Estimated by a model fitted to DFT

ML-predicted r2SCAN+rVV10 predicts that ThRh₃(110) [Pm3̄m] grown on BaO(100) [Fm3̄m] (remark: this method failed a lab check: work of separation) has an ideal work of separation (W_sep) of 1.69 J m-2.
ML-predicted r2SCAN+rVV10 gives TiCoSb(110) [F4̄3m] grown on BaSnF₆(011̄2) [R3̄] an ideal work of separation (W_sep) of 0.65 J m-2.
ML-predicted r2SCAN+rVV10 gives Cr₃C(011) [Pnma] grown on SrO(100) [Fm3̄m] (remark: this method failed a lab check: work of separation) an ideal work of separation (W_sep) of 1.51 J m-2.
ML-predicted r2SCAN+rVV10 gives PrPt₂(110) [Fd3̄m] grown on YPt₂(110) [Fd3̄m] an ideal work of separation (W_sep) of 3.94 J m-2.
ML-predicted r2SCAN+rVV10 gives DyH₂(110) [Fm3̄m] grown on YNi₂(100) [Fd3̄m] an ideal work of separation (W_sep) of 2.06 J m-2.
ML-predicted r2SCAN+rVV10 gives PbS(111) [Fm3̄m] grown on Fe₂O₃(0001) [R3̄c] an ideal work of separation (W_sep) of 1 J m-2.
ML-predicted r2SCAN+rVV10 gives La(001) on TiSi(001) (FeB structure) (remark: this method has passed no lab check, and failed one on pairs that react) a separation work of 2.32 J m-2.
ML-predicted r2SCAN+rVV10 gives SrZnF₄(001) [I4₁/a] grown on KMgH₃(100) [Pm3̄m] an ideal work of separation (W_sep) of 0.58 J m-2.
ML-predicted r2SCAN+rVV10 predicts that B-terminated ZrB₂(0001) with an In(101) overlayer (remark: this method has passed no lab check, and failed one on pairs that react) has a separation work of 2.45 J m-2.
ML-predicted r2SCAN+rVV10 predicts that Nb₅N₆(0001) [P6₃/mcm] grown on NdSb(100) [Fm3̄m] has an ideal work of separation (W_sep) of 1.57 J m-2.
ML-predicted r2SCAN+rVV10 gives MoTe₂(001) [P2₁/m] grown on C(100) [Fd3̄m] (remark: this method failed a lab check: work of separation) an ideal work of separation (W_sep) of 0.92 J m-2.
ML-predicted r2SCAN+rVV10 predicts that Fm-3m Co2MnSi(111) on Cmcm InI(010) (remark: this method failed a lab check: work of separation) has an ideal work of separation (W_sep) of 1.71 J m-2.
ML-predicted r2SCAN+rVV10 predicts that Si₂N₂O(110) with a Ce(111) overlayer (remark: this method failed its lab check) has a separation work of 2.62 J m-2.
ML-predicted r2SCAN+rVV10 gives Ca(100) [Fm3̄m] grown on SrP(101̄0) [P6̄2m] (remark: this method failed a lab check: work of separation) an ideal work of separation (W_sep) of 1.15 J m-2.
ML-predicted r2SCAN+rVV10 gives ZrSi₂(010) [Cmcm] grown on NbN(101̄1) [P6̄m2] an ideal work of separation (W_sep) of 4.26 J m-2.
ML-predicted r2SCAN+rVV10 gives α-silicon nitride-structured Si₃N₄(0001) with a Sr(001) overlayer (remark: this method failed its lab check) a separation work of 1.82 J m-2.